Machine-learning estimates, not calculations

Crystal & Space group & System & Method & Result \\
\hline
2H-tungsten diselenide & - & Li-C pair (Li_i–C_i) & ML-hybrid DFT (HSE06) & complex binding energy ((C_i-Li_i)^{••} formed from C_i^{•} + Li_i^{•}, energy cost of separating the pair) -0.12 eV \\
diamond cubic Si & Fd-3m & interstitial Fe next to interstitial vanadium (V, which isn't a vacancy) & surrogate hybrid DFT (HSE06) & complex binding energy (EF at the CBM, energy cost of separating the pair) 0.74 eV \\